Values estimated by a neural network for real and hypothetical materials (not first-principles results)

Task: estimate the ML-r2SCAN+rVV10 with HSE06 band edges result for a tetragonal Sn(110) contact on rhombohedral NiTiO$_3$(0001) (remark: this method failed a lab check).
Answer: n-SBH 1.52 eV

Task: estimate the ML-r2SCAN result for the (1 0 0) face of PrIn₂Se (P4/mmm).
Answer: work function φ 3.77 eV

Task: estimate the ML-r2SCAN result for H$_{33}$B$_{33}$Ti$_{22}$C$_{12}$ glass (ρ = 2.322 g/cm³) (remark: a learned potential made the glass).
Answer: static dielectric constant 16.0

Q: What does ML-r2SCAN with HSE06's shift give for SiO$_2$-ZrO$_2$-Al$_2$O$_3$-TiO$_2$ glass (molar ratio 60.2:28:7.5:4.3) (remark: a learned potential made the glass; this method failed a lab check)?
A: The estimated optical band gap (Tauc) is 5.18 eV.

Task: estimate the ML-r2SCAN result for the (21-30) surface plane of LaTiGe$_3$ (lanthanum titanium germanide) (P6$_3$/mmc).
Answer: specific surface energy 1.24 J/m²

Q: What does ML-r2SCAN, without spin-orbit coupling, over all directions give for Ac3YO6 (Ia-3)?
A: The effective mass of electrons is 0.48 m₀.

Task: estimate the ML-r2SCAN+rVV10 result for Sr$_3$Te$_2$Se (I4/mmm).
Answer: effective mass of electrons 0.38 m₀

Task: estimate the ML-r2SCAN+rVV10 result for the (010) surface plane of Cs$_2$ReN$_3$ (cesium rhenium nitride) (Cmcm).
Answer: valence band maximum below the vacuum level 2.36 eV

Q: What does ML-r2SCAN+rVV10 give for MgSc$_3$S$_4$ (magnesium scandium sulfide) (Pm-3m)?
A: The mean linear CTE at 300 K is 12.6 ppm/°C.

Q: What does ML-r2SCAN+rVV10 give for AgMg(110) on Sn-ended SrSnO3(010) (orthorhombic perovskite structure) (remark: this method failed a lab check)?
A: The work of separation is 1.97 J/m².

Task: estimate the ML-r2SCAN result for amorphous SiO$_2$/HfO$_2$ with a mixed-oxide dipole layer (50% B, 50% Ti) (remark: a learned potential made the glass; this method failed a lab check; the HfO2 is largely crystalline).
Answer: threshold voltage shift -0.112 V

Task: estimate the ML-TASK result for Ag$_2$In$_3$YSb$_2$S$_4$ (P-4m2).
Answer: estimated VBM–CBM gap 0.39 eV

Q: What does ML-r2SCAN give for the (010) surface of Mg2SnTa2O9 (C2/c)?
A: The specific surface energy is 1.29 J/m².

Q: What does an ML model of a dielectric-dependent hybrid + SOC give for the SrZrO$_3$/SrSnO$_3$ heterojunction, (001) orientation, at the in-plane lattice constant of SrTiO$_3$ (remark: this method failed a lab check)?
A: The barrier height for holes going from SrZrO$_3$ to SrSnO$_3$ is 0.31 eV.

Task: estimate the ML-r2SCAN result for MoRu$_2$GaC (molybdenum ruthenium gallium carbide) (P4/mmm).
Answer: formation energy 0.02 eV/atom

Task: estimate the ML-r2SCAN result for amorphous Mg83La12Zr5 oxynitride with 44% N (remark: a learned potential made the glass).
Answer: static dielectric constant 15.0